Properties predicted by machine learning for materials that may not exist (not calculations):

CoBa2O4 (#14) was studied in ML-r2SCAN+U, where its elastic stiffness C44 equals 32 GPa.
RbAsO3 (#2) was studied in ML-r2SCAN, where its elastic stiffness C44 equals 11 GPa.
Within ML-r2SCAN, Pd5LaAs (#123) is found to have an elastic stiffness C44 of 31 GPa.
Within ML-r2SCAN, Mg2ZrPt7P3 (I-4m2) is found to have an elastic stiffness C44 of 52 GPa.
BiNa5F8 (#82) was studied in ML-r2SCAN, where its elastic stiffness C44 equals 21 GPa.
Nb3Te4 (#12) was studied in ML-r2SCAN+rVV10, where its elastic stiffness C44 equals 55 GPa.
Within ML-r2SCAN, Ti6PtC2N7 (#18) is found to have an elastic stiffness C44 of 109 GPa.
SrFeZnAl2 (P4/mmm) was studied in ML-r2SCAN, where its elastic stiffness C44 equals 28 GPa.
Within ML-r2SCAN+U, Nb2HfCa2RbCsO10 (#26) is found to have an elastic stiffness C44 of 30 GPa.
Within ML-r2SCAN, Rh2SrO4 (#227) is found to have an elastic stiffness C44 of 41 GPa.
Zr2NO (#166) was studied in ML-r2SCAN, where its elastic stiffness C44 equals 113 GPa.
Within ML-r2SCAN, Nb2ErK3O8 (#2) is found to have an elastic stiffness C44 of 23 GPa.
Ti5Si6AgPt5I (P1) was studied in ML-r2SCAN, where its elastic stiffness C44 equals 57 GPa.
Ta10Ag6C (P-31m) was studied in ML-r2SCAN, where its elastic stiffness C44 equals 60 GPa.
Within ML-r2SCAN, gadolinium titanium tantalate (GdTiTaO6) (#33) is found to have an elastic stiffness C44 of 90 GPa.
InGaCa2N (#123) was studied in ML-r2SCAN+rVV10, where its elastic stiffness C44 equals 57 GPa.
Within ML-r2SCAN, Re2MoNb (#38) is found to have an elastic stiffness C44 of 116 GPa.
Within ML-r2SCAN+rVV10, Cd3Hg2Se5 (#152) is found to have an elastic stiffness C44 of 13 GPa.
NbNiSbO6 (#102) was studied in ML-r2SCAN+U, where its elastic stiffness C44 equals 96 GPa.
CaLa3V6Ag3 (Fmm2) was studied in ML-r2SCAN, where its elastic stiffness C44 equals 19 GPa.
LiCsN2H4S2O6 (#2) was studied in ML-r2SCAN, where its elastic stiffness C44 equals 9 GPa.
NbNi6Al (P4/mmm) was studied in ML-r2SCAN, where its elastic stiffness C44 equals 142 GPa.
RbMgC2O6 (#2) was studied in ML-r2SCAN, where its elastic stiffness C44 equals 15 GPa.
Within ML-r2SCAN, ZnCe6N4 (Cmcm) is found to have an elastic stiffness C44 of 49 GPa.
PtIr3Sr2Ge4 (#115) was studied in ML-r2SCAN, where its elastic stiffness C44 equals 53 GPa.
Pb10Sr5Se7S14 (#2) was studied in ML-r2SCAN+rVV10, where its elastic stiffness C44 equals 19 GPa.
InRuSc2 (#123) was studied in ML-r2SCAN, where its elastic stiffness C44 equals 61 GPa.
elpasolite InLiK2F6 was studied in ML-r2SCAN, where its elastic stiffness C44 equals 26 GPa.
Au2RhSn (P4/mmm) was studied in ML-r2SCAN, where its elastic stiffness C44 equals 30 GPa.
Within ML-r2SCAN+rVV10, YSmHf2N (#123) is found to have an elastic stiffness C44 of 65 GPa.
Sc7Ge2Te2 (#44) was studied in ML-r2SCAN, where its elastic stiffness C44 equals 39 GPa.
Ti2Zr5C3 (#166) was studied in ML-r2SCAN, where its elastic stiffness C44 equals 36 GPa.